CdGaCl4 (cadmium gallium chloride) in P-1, No. 2, (0 1 0) slab by an ML model of the study of adsorption in HSE06 (starting from r2SCAN's structures) => H adsorption energy (HSE06) 1.29 eV
Mg-Pd-Cu-Zn compound MgPdCuZn in F-43m, No. 216 by ML-r²SCAN => Drude plasma energy ħΩ_p 8.54 eV
F-43m DyNiSb(110) on P63/mmc K3P(0001) by ML-r2SCAN+rVV10 (remark: this method failed a lab check) => ideal work of separation 0.80 J/m^2
solid solution of carbon in iridium at a temperature of 650 K by ML-r²SCAN => grain boundary segregation free energy -1.20 eV
NbSb–HfO2 interface by ML-r²SCAN (remark: a learned potential made the glass; this method failed a lab check) => effective metal work function 4.43 eV
P63/mmc CuScO2(11-20) on Fd-3m Si(110), fit 3 by ML-r2SCAN+rVV10 (remark: this method failed a lab check) => ideal work of separation 1.67 J/m^2
TiSe2/single-layer BiOCl contact by ML-r2SCAN+rVV10 => Wad (unrelaxed) 0.22 J/m^2
K2Rh2TiO6 in Pmma by ML-r²SCAN => hole eff. mass 4.5 m_0
Nb4Al2C (niobium aluminum carbide) in Fd-3m, No. 227, (1 0 0) slab by ML-r²SCAN => work function Φ 4.01 eV
C3 Li5 Se8 in I-43d, No. 220 by ML-r2SCAN+rVV10 => predicted VBM–CBM gap 0.00 eV
double perovskite Sr2CrSbO6 in I4/m, No. 87 by ML-r2SCAN+U (remark: without LO-TO splitting) => top zone-centre optical mode 780 cm⁻¹
a-Hf0.6Ta0.29Si0.11O2.15 by ML-r²SCAN (remark: a learned potential made the glass) => static dielectric constant 16.4
Sr2CuReN4 in P21/m by ML-r²SCAN => E_form -0.77 eV atom⁻¹
double half-Heusler Ti2Ni2InSb by ML-r²SCAN => predicted VBM–CBM gap 0.52 eV
Tb-Ni-In compound TbNi2In in Fm-3m, No. 225 by ML-r²SCAN => bulk modulus B 113 GPa
Pt5ZnAs (platinum zinc arsenide) in P4/mmm, No. 123, (1 0 0) slab by ML-r²SCAN => work function Φ 4.99 eV
VB/BP (110) stack by ML-r²SCAN => interfacial energy 2.64 J/m^2
W(N3)6 (tungsten hexaazide) in P-3, No. 147, S(N), under the most favorable growth conditions for the defect by ML-r2SCAN with HSE06 band edges (remark: further charges may be stable) => formation energy (EF = Eg/2) 1.57 eV
a-Sn0.39In0.3Hf0.2Zn0.11O1.74 by ML-r2SCAN with HSE06's shift (remark: a learned potential made the glass; this method failed a lab check) => predicted Tauc gap energy ET 2.78 eV
bcc hafnium metal, platinum dissolved at low concentration by ML-r²SCAN => solution energy relative to the elemental solute -1.52 eV
Zn in P63/mmc, dilute Sn solute by ML-r²SCAN => solution energy relative to the elemental solute 0.80 eV
crystalline Si3NbN4–HfO2 interface by ML-r²SCAN (remark: a learned potential made the glass; this method failed a lab check) => effective metal work function 3.85 eV
As1 Ba1 F1 Sr1 in P4/nmm, No. 129 by ML-r²SCAN => ε(0) 16.2
CsK3LiBe3In5I20 in P21/m by ML-r2SCAN+rVV10 => hole eff. mass 3.7 m_0